Predictions of a model fitted to DFT

Calculations on Cr3NS2 (Immm) with ML-r2SCAN yield a Debye temp. of 540 K.

Calculations on SrLu2Ti2 (I4/mmm) with ML-r2SCAN yield a position of the lowest plasmon resonance of 11.6 eV.

Calculations on NiCuSe2 (Pc) with ML-r2SCAN yield a T_MFA of 124 K.

Calculations on RuSn4Ni3Sc4Hf5 (P-1) with ML-r2SCAN yield a smallest intraband plasma frequency of 1.56 eV.

With ML-r2SCAN+rVV10 with HSE06 band edges, we obtain for Fm-3m Th(110) on P63/mmc Na3As(10-10), fit 2 (remark: this method failed a lab check) a hole injection barrier of 1.22 eV.

With ML-r2SCAN, we obtain for Hf2BeSe4 (C2/m) a Young's modulus of 101 GPa.

With ML-r2SCAN + spin-orbit coupling, we obtain for ZnLuKS3 (Cmcm) a valence-band spin-splitting coefficient α of 0.0000 eV Å.

Calculations on Zn2SrSb2 (Pnma) (for T = 300 K) with ML-r2SCAN+rVV10 yield a median group velocity vg of the heat carriers of 1.65 km/s.

With ML-r2SCAN, we obtain for Bi2Cr3O12 (C2/c) an estimated lowest direct bandgap of 2.17 eV.

Calculations on CrFeKCs3O8 (Pna21) with ML-r2SCAN+U shifted to the HSE06 gap yield a static electronic birefringence of 0.0137.

Calculations on Y5Ti2O12 (C2/m) with ML-r2SCAN yield a density of states at the Fermi level of 0.400 per eV per atom.

With ML-HSE06, we obtain for Hg2K2CsCl7 (I4/mmm) an estimated lowest direct bandgap of 2.96 eV.

Calculations on In2BeGeN4 (I-42m) with ML-r2SCAN yield a phonon free energy at 200 K of 69.4 meV per atom.

Calculations on Ag3NbSe4 (P-43m) (at 300 K) with ML-r2SCAN+rVV10 yield a frequency below which phonons contribute 50% of κL of 19.2 1/cm.

Calculations on ZrRbCl6 (P21/m) with ML-r2SCAN+rVV10 shifted to the HSE06 gap yield a refractive index nc at 589 nm of 1.82.

Calculations on TiMgPd3 (C2/m) with ML-r2SCAN yield a (ρλ)_max (worst transport axis) of 25.2 ×10⁻¹⁶ Ω m².

With ML-r2SCAN, we obtain for RuCuBr6 (P-1) (for T = 300 K) a thermal diffusivity α (lattice only) of 0.96 mm²/s.

With ML-r2SCAN+U+rVV10, we obtain for CoCu2LiF8 (P1) a bulk modulus of 62 GPa.

Calculations on Pt15Cr17C9 (P6/mmm) with ML-r2SCAN yield a C11 of 369 GPa.

With ML-r2SCAN, we obtain for Ir2HfScLa (I-4m2) a solar absorptance at zero transmittance of 46.3 %.

Calculations on Mg3BaGeC4 (Cm) with ML-r2SCAN yield a longitudinal wave velocity of 6.34 km/s.

Calculations on AuCo4La (F-43m) with ML-r2SCAN yield an absorptive part of the interband relative permittivity at 0.75 eV of 56.

Calculations on the (031) surface of NbPtGe (Pnma) with ML-r2SCAN yield an azimuthally averaged tensile surface stress of 3.36 N/m.

Calculations on a nitrogen atom occupying a sulfur lattice site (N_S) in LaCsS2 (R-3m) (at the defect's most favorable μ limit) with ML-r2SCAN+rVV10 with HSE06 band edges (remark: further charges may be stable) yield an E_f(q = +2, EF = E_VBM) of 0.08 eV.